Estimates, from a fitted model

For each compound: ML-estimated fundamental gap [electronvolts]; ML-estimated high-frequency dielectric constant; ML-estimated bulk modulus K [GPa]
CsAsO3 | 5.04, 2.53, 21.6
SmTlMo2O8 | 3.26, 4.35, 72
TePI | 1.57, 10.4, 20.3
Zn2SnSe2S2 | 2.17, 6.1, 39.2
Cu0.51Mn0.49SeO3 | 2.90, 3.91, 40.9
Ba3P2 | 1.09, 8.8, 34.4
Na2SnWO6 | 3.43, 4.01, 122
NaH4C3N3S4 | 3.80, 3.33, 11.5